Estimates for ideal, clean interfaces

surrogate r²SCAN+rVV10 run on PdAs2 (100) on an Ir4Si5 (001) substrate finished: work of separation per unit area = 2.1 J m-2
surrogate r²SCAN+rVV10 run on P63/mmc Os(10-11) on I4/mcm Mo5Si3(100) finished: work of separation per unit area = 5.38 J m-2
surrogate r²SCAN+rVV10 run on NaCl (110) on a tetragonal HfO2 (001) substrate finished: work of separation per unit area = 0.44 J m-2
surrogate r²SCAN+rVV10 run on CoPt (100) on a PdSe2 (001) substrate (remark: this method failed a lab check: work of separation) finished: work of separation per unit area = 1.93 J m-2
surrogate r²SCAN+rVV10 run on Hf5Te4 (110) on a GdGaO3 (001) substrate (remark: this method failed a lab check: work of separation) finished: work of separation per unit area = 1.27 J m-2
surrogate r²SCAN+rVV10 run on orthorhombic SrZrO3 (001) on a Li2AgSb (110) substrate finished: work of separation per unit area = 0.97 J m-2
surrogate r²SCAN+rVV10 run on Pm-3m CoAl(110) on R-3m KErTe2(0001) (remark: this method failed a lab check: work of separation) finished: work of separation per unit area = 0.32 J m-2
surrogate r²SCAN+rVV10 run on XeF2 (101) on a tetragonal BaTiO3 (110) substrate finished: work of separation per unit area = 1.02 J m-2
surrogate r²SCAN+rVV10 run on ZrRh3 (110) on a Rh (100) substrate finished: work of separation per unit area = 4.9 J m-2
surrogate r²SCAN+rVV10 run on ThN (100) on a BaNb4O6 (001) substrate finished: work of separation per unit area = 2.18 J m-2
surrogate r²SCAN+rVV10 run on FeAl6 (100) on a GaSb (110) substrate (remark: this method failed a lab check: work of separation) finished: work of separation per unit area = 1.36 J m-2
surrogate r²SCAN+rVV10 run on P-421c Pd4S(110) on P-3m1 CaCd2P2(0001) (remark: this method failed a lab check: work of separation) finished: work of separation per unit area = 2.2 J m-2
surrogate r²SCAN+rVV10 run on MgB2 (10-10) on a HfSiO4 (110) substrate (remark: this method failed a lab check: work of separation) finished: work of separation per unit area = 1.75 J m-2
surrogate r²SCAN+rVV10 run on I4/mmm Pa(110) on P63/mmc La(0001) finished: work of separation per unit area = 2.45 J m-2
surrogate r²SCAN+rVV10 run on Mo2C (110)–Ta (110) interface (remark: this method has passed no lab check, and failed one on pairs that react) finished: interface separation energy = 4.7 J m-2
surrogate r²SCAN+rVV10 run on In (001) on a Cr5B3 (001) substrate finished: work of separation per unit area = 3.02 J m-2
surrogate r²SCAN+rVV10 run on C49-type TiSi2 (010)–Mg (0001) interface (remark: this method has passed no lab check, and failed one on pairs that react) finished: interface separation energy = 1.82 J m-2
surrogate r²SCAN+rVV10 run on P42/mnm CoGa3(111) on P63/mmc WSe2(0001) (remark: this method failed a lab check: work of separation) finished: work of separation per unit area = 0.63 J m-2
surrogate r²SCAN+rVV10 run on TiSi (210)–Ga (010) interface (remark: this method has passed no lab check, and failed one on pairs that react) finished: interface separation energy = 2.01 J m-2
surrogate r²SCAN+rVV10 run on Ti (10-11) on a Gd2BiO2 (001) substrate finished: work of separation per unit area = 3.3 J m-2
surrogate r²SCAN+rVV10 run on P6/mmm YCu5(0001) on Pm-3m LaMg(111) finished: work of separation per unit area = 2.54 J m-2
surrogate r²SCAN+rVV10 run on FeNi (001) on a La4Ti3O12 (10-14) substrate (remark: this method failed a lab check: work of separation) finished: work of separation per unit area = 1.38 J m-2
surrogate r²SCAN+rVV10 run on P6/mmm CoSn(0001) on P63/mmc Na3Sb(0001) (remark: this method failed a lab check: work of separation) finished: work of separation per unit area = 1.12 J m-2
surrogate r²SCAN+rVV10 run on Pd3Te2 (010) on a ZnAl2O4 (100) substrate (remark: this method failed a lab check: work of separation) finished: work of separation per unit area = 1.05 J m-2